Estimated by a model fitted to DFT

When P21/c La2SiO5(100) on Pna21 ZnSiN2(010) is calculated with ML-estimated r2SCAN+rVV10, the work of interfacial separation is 1.57 J m-2.

When the Ni$_3$Ge (111)/MoSi$_2$ (110) interface is calculated with ML-estimated r2SCAN+rVV10, the work of interfacial separation is 4.18 J m-2.

When Ir (001) in contact with V-ended SrVO$_3$ (001) is calculated with ML-estimated r2SCAN+rVV10 (remark: this method has passed no lab check, and failed one on pairs that react), the work of separation (WoS) is 2.18 J m-2.

When the tetragonal ZrO$_2$ (001)/rhombohedral CuAlO$_2$ (01$\bar{1}$2) interface is calculated with ML-estimated r2SCAN+rVV10, the work of interfacial separation is 1.49 J m-2.

When the α-W (111)/BiOI (001) interface is calculated with ML-estimated r2SCAN+rVV10 (remark: this method failed a lab check: work of separation), the work of interfacial separation is 0.86 J m-2.

We ran ML-estimated r2SCAN+rVV10 on the OsAl$_2$ (001)/CuInTe$_2$ (001) interface and found that its work of interfacial separation is 1.5 J m-2.

When the rhombohedral Ga$_2$O$_3$ (01$\bar{1}$2)/BeTe (110) interface is calculated with ML-estimated r2SCAN+rVV10, the work of interfacial separation is 0.71 J m-2.

We ran ML-estimated r2SCAN+rVV10 on the Pd$_7$Se$_4$ (100)/Ag (111) interface and found that its work of interfacial separation is 1.86 J m-2.

When the fcc Co (100)/Mo$_3$B$_2$ (100) interface is calculated with ML-estimated r2SCAN+rVV10, the work of interfacial separation is 4.71 J m-2.

We ran ML-estimated r2SCAN+rVV10 on the CoGa$_3$ (100)/CdTe (110) interface (remark: this method failed a lab check: work of separation) and found that its work of interfacial separation is 0.93 J m-2.

When the CuInS$_2$ (101)/RbDyO$_2$ (10$\bar{1}$4) interface is calculated with ML-estimated r2SCAN+rVV10, the work of interfacial separation is 0.65 J m-2.

When the NiO (100)/SnF$_4$ (001) interface is calculated with ML-estimated r2SCAN+rVV10, the work of interfacial separation is 0.95 J m-2.

We ran ML-estimated r2SCAN+rVV10 on the SnF$_3$ (100)/MgSiAs$_2$ (001) interface and found that its work of interfacial separation is 1.78 J m-2.

We ran ML-estimated r2SCAN+rVV10 on the BaPbO$_3$ (001)/Zn$_2$SnO$_4$ (010) [spinel (110)] interface and found that its work of interfacial separation is 1.57 J m-2.

We ran ML-estimated r2SCAN+rVV10 on the PdSi (101)/FeNi$_3$ (111) interface and found that its work of interfacial separation is 3.54 J m-2.

We ran ML-estimated r2SCAN+rVV10 on the InTe (100)/cubic GeTe (111) interface (remark: this method failed a lab check: work of separation) and found that its work of interfacial separation is 0.49 J m-2.

We ran ML-estimated r2SCAN+rVV10 on the BeO (11$\bar{2}$0)/LiF (100) interface and found that its work of interfacial separation is 0.38 J m-2.

We ran ML-estimated r2SCAN+rVV10 on Pt (001) in contact with diamond-type C (111) (remark: this method failed its lab check) and found that its work of separation (WoS) is 2.27 J m-2.

We ran ML-estimated r2SCAN+rVV10 on the NbIr$_3$ (100)/MgSc$_2$S$_4$ (100) interface (remark: this method failed a lab check: work of separation) and found that its work of interfacial separation is 2.34 J m-2.

When Pd (001) in contact with TaSi$_2$ (10$\bar{1}$1) is calculated with ML-estimated r2SCAN+rVV10 (remark: this method has passed no lab check, and failed one on pairs that react), the work of separation (WoS) is 4.44 J m-2.

We ran ML-estimated r2SCAN+rVV10 on Im-3m Ir3Ge7(100) on I4/mcm KN3(001) (remark: this method failed a lab check: work of separation) and found that its work of interfacial separation is 0.71 J m-2.

We ran ML-estimated r2SCAN+rVV10 on the KH (100)/BaWO$_4$ (001) interface and found that its work of interfacial separation is 0.44 J m-2.

When the Bi$_2$O$_2$Se (101)/PrBr$_3$ (11$\bar{2}$0) interface is calculated with ML-estimated r2SCAN+rVV10, the work of interfacial separation is 0.22 J m-2.

We ran ML-estimated r2SCAN+rVV10 on the Pb (110)/Fe (111) interface and found that its work of interfacial separation is 2.64 J m-2.